Q: What does ML-HSE06 give for V3(BO3)2 [Pnnm]?
A: The electronic permittivity is 3.8.